Approximate values: calculated results with some random noise added.

With exchange and correlation described by approximate DFT (r2SCAN), the free energy of grain boundary segregation for a solid solution of gold in molybdenum at a temperature of 750 K is about -1.30 eV.
Checked the approximate DFT (r2SCAN) pair binding energy (Si$_{\mathrm{Hf}}^{0}$ + Si$_{\mathrm{Hf}}^{0}$ ⇌ (Si$_{\mathrm{Hf}}$–Si$_{\mathrm{Hf}}$)$^{0}$, isolated defects minus complex) for Si on Hf's site next to Si on Hf's site in monoclinic HfO2 (P21/c) and got about 0.54 eV.
The approximate r2SCAN+rVV10 functional places the work of separation for Pm-3m HfIr3(100) on P42/nmc ZrO2(001) (remark: this method failed a lab check: work of separation) at about 2.20 J/m^2.
For Re migration by the vacancy mechanism in Ni (Fm-3m, fcc, on Ni's site, paired with a vacancy of Ni), we find the approximate DFT (r2SCAN) vacancy formation energy (E$_{vf}$) to be 1.4 eV.
In the case of a Sn substitutional on In neighboring a Mo substitutional on In in bixbyite In$_{2}$O$_{3}$, the pair binding energy (Mo$_{\mathrm{In}}^{1+}$ + Sn$_{\mathrm{In}}^{1+}$ ⇌ (Mo$_{\mathrm{In}}$–Sn$_{\mathrm{In}}$)$^{2+}$, isolated defects minus complex) from approximate hybrid DFT (HSE06) is about -0.7 eV.
The approximate hybrid DFT (HSE06) pair binding energy (neutral pair from neutral constituents, isolated defects minus complex) for an O substitutional on N neighboring a C substitutional on N in α-GaN is about 3.12 eV.
Going by approximate hybrid DFT (HSE06), the ΔE$_{seg}$ (Al$_{0.25}$Ga$_{0.75}$As bulk → interface) for N in place of As at the interface of Al0.25Ga0.75As on GaAs(001) (1.56×10¹⁴ per cm²) should be 0.03 eV.
The approximate hybrid DFT (HSE06) result for the pair binding energy (neutral pair from neutral constituents, isolated defects minus complex) of Cu on Zn's site next to Sn on Zn's site in wurtzite ZnO (P63mc) is about 0.96 eV.
We report the approximate r2SCAN+rVV10 W$_{ad}$ (unrelaxed) for the In(001)/MoS$_{2}$ monolayer junction as about 0.4 J/m^2.
In the approximate hybrid DFT (HSE06) description of a vacancy of Te next to interstitial H in zinc-blende CdTe (F-43m), the pair binding energy (neutral pair from neutral constituents, isolated defects minus complex) is about 1.50 eV.
As for monolayer MoSe$_{2}$ stacked on monolayer MoSi$_{2}$N$_{4}$, the conduction band lineup (MoSe$_{2}$ measured from MoSi$_{2}$N$_{4}$) with approximate r2SCAN+rVV10 with HSE06 band edges comes out at about 0.06 eV.
At the approximate DFT (r2SCAN) level, the interface segregation energy E$_{seg}$ with respect to bulk Si for Bi in place of Ge or Si at the interface of Si0.5Ge0.5 on Si(001) (1.69×10¹⁴ per cm²) (remark: the alloy is an ordered stand-in) is about -0.05 eV.
With approximate hybrid DFT (HSE06), the pair binding energy (Fermi level at the host's own trapped hole's level, isolated defects minus complex) for the H interstitial neighboring a Nb substitutional on Ti in anatase TiO$_{2}$ is about 0.10 eV.
Entry for Al on Si's site next to Ti on Hf's site in HfSiO4 (I41/amd): approximate hybrid DFT (HSE06) pair binding energy (Al$_{\mathrm{Si}}^{1+}$ + Ti$_{\mathrm{Hf}}^{1+}$ ⇌ (Al$_{\mathrm{Si}}$–Ti$_{\mathrm{Hf}}$)$^{2+}$, isolated defects minus complex) = about 0.4 eV.
Modelling Mo on In's site next to Zr on In's site in bixbyite In2O3 (Ia-3) with approximate PBE0, one finds that the pair binding energy (Mo$_{\mathrm{In}}^{2+}$ + Zr$_{\mathrm{In}}^{1+}$ ⇌ (Mo$_{\mathrm{In}}$–Zr$_{\mathrm{In}}$)$^{3+}$, isolated defects minus complex) is -0.6 eV.
The approximate hybrid DFT (HSE06) number for the highest transition-state energy among solute hops of O migration by the vacancy mechanism in WSe2 (P63/mmc, bulk 2H, on Se's site, paired with a vacancy of Se, charge 0) is about 3.36 eV.
